Surrogate-model predictions

P-3m1 Ni2In3(10-10) on Pm-3m ThRh3(111) by estimated r2SCAN+rVV10 -> ideal work of separation 2.99 J m-2
film of Gd2BiO2(001) on NaH(100) by estimated r2SCAN+rVV10 (remark: this method failed a lab check: work of separation) -> ideal work of separation 0.56 J m-2
film of LaN(100) on hexagonal BN(0001) by estimated r2SCAN+rVV10 -> ideal work of separation 0.42 J m-2
film of NbB(010) on Hf(10-11) by estimated r2SCAN+rVV10 -> ideal work of separation 4.63 J m-2
film of ZrB12(100) on LaTe(100) by estimated r2SCAN+rVV10 -> ideal work of separation 1.92 J m-2
I4/mmm CsAuCl3(112) on Fm-3m BaTe(100) by estimated r2SCAN+rVV10 -> ideal work of separation 0.21 J m-2
Pm-3m YB6(111) on Pm-3m Ni3Ge(111) by estimated r2SCAN+rVV10 -> ideal work of separation 2.68 J m-2
film of Ti5Al2C3(0001) on Sn(100) by estimated r2SCAN+rVV10 -> ideal work of separation 3.21 J m-2